Estimated by a model fitted to DFT

Task: estimate the estimated r²SCAN+rVV10 result for Pnnm NiSb2(101) on Cmcm BaZnOS(110) (remark: this method failed a lab check: work of separation).
Answer: work of separation 1.1 J/m²

Q: What does estimated r²SCAN+rVV10 give for the tetragonal ZnF2(101)/trigonal BaSb2O6(11-20) interface?
A: The work of separation is 1 J/m².

Q: What does estimated r²SCAN+rVV10 give for the A15 W(111)/AlB2-type ThNi2(0001) interface?
A: The work of separation is 5.9 J/m².

Q: What does estimated r²SCAN+rVV10 give for the cubic Nb3Sn(110)/monoclinic TiS3(001) interface (remark: this method failed a lab check: work of separation)?
A: The work of separation is 3.5 J/m².

Q: What does estimated r²SCAN+rVV10 give for the cubic Ta3Al2C(110)/cubic Cs2TeCl6(110) interface (remark: this method failed a lab check: work of separation)?
A: The work of separation is 1.7 J/m².

Q: What does estimated r²SCAN+rVV10 give for Fm-3m Au(111) on I4/mcm Ba3SiO5(110) (remark: this method failed a lab check: work of separation)?
A: The work of separation is 0.9 J/m².

Task: estimate the estimated r²SCAN+rVV10 result for the CuAu-I-type MnPt(001)/hexagonal Tc(0001) interface.
Answer: work of separation 4.6 J/m²

Task: estimate the estimated r²SCAN+rVV10 result for Sb(0001) on La-ended La2SiO5(010) (X1 oxyorthosilicate structure) (remark: this method failed a lab check: a work of adhesion's change between two substrates).
Answer: work of separation 0.4 J/m²

Task: estimate the estimated r²SCAN+rVV10 result for Fm-3m Ir2P(110) on P-3m1 NiTe2(0001).
Answer: work of separation 1.7 J/m²

Task: estimate the estimated r²SCAN+rVV10 result for the hexagonal Pt2Si3(0001)/cubic BaO(100) interface (remark: this method failed a lab check: work of separation).
Answer: work of separation 1.5 J/m²

Task: estimate the estimated r²SCAN+rVV10 result for the B2 TmTl(111)/trigonal CaMg2Sb2(0001) interface (remark: this method failed a lab check: work of separation).
Answer: work of separation 1.2 J/m²

Task: estimate the estimated r²SCAN+rVV10 result for the tetragonal WSi2(101)/B2 PrHg(111) interface.
Answer: work of separation 2.5 J/m²

Task: estimate the estimated r²SCAN+rVV10 result for the D019 Ti3Al(0001)/CrSi2-type NbGe2(0001) interface.
Answer: work of separation 4.5 J/m²

Task: estimate the estimated r²SCAN+rVV10 result for the fcc Cu(100)/orthorhombic inverse perovskite Sr3SiO(010) interface (remark: this method failed a lab check: work of separation).
Answer: work of separation 1.2 J/m²

Q: What does estimated r²SCAN+rVV10 give for the rhombohedral AlF3(10-14)/cubic AgSbF6(110) interface?
A: The work of separation is 0.8 J/m².

Task: estimate the estimated r²SCAN+rVV10 result for the hexagonal Be(10-10)/cubic TiW(100) [bcc (100)] interface.
Answer: work of separation 4 J/m²

Task: estimate the estimated r²SCAN+rVV10 result for the D03 LaMg3(110)/trigonal Sb2Te(0001) interface.
Answer: work of separation 1.1 J/m²

Task: estimate the estimated r²SCAN+rVV10 result for the P-AuBr(001)/monoclinic V2O5(001) interface.
Answer: work of separation 0.2 J/m²

Task: estimate the estimated r²SCAN+rVV10 result for the hexagonal Nb2AlC(0001)/B2 YbIn(100) interface.
Answer: work of separation 3.3 J/m²

Q: What does estimated r²SCAN+rVV10 give for Fm-3m Pb(111) on Cmcm BaPdS2(110) (remark: this method failed a lab check: work of separation)?
A: The work of separation is 0.5 J/m².

Q: What does estimated r²SCAN+rVV10 give for P63/mmc Zn(0001) on P4/mmm TaRu(101)?
A: The work of separation is 2.9 J/m².

Q: What does estimated r²SCAN+rVV10 give for the hexagonal MoP(10-11)/scheelite-type SrZnF4(101) interface (remark: this method failed a lab check: work of separation)?
A: The work of separation is 1.1 J/m².

Q: What does estimated r²SCAN+rVV10 give for the inverse perovskite Ti3InN(100)/tetragonal W2B(101) interface?
A: The work of separation is 4.3 J/m².

Task: estimate the estimated r²SCAN+rVV10 result for the hexagonal BN(0001)/orthorhombic Ca2SiO4(110) interface.
Answer: work of separation 0.3 J/m²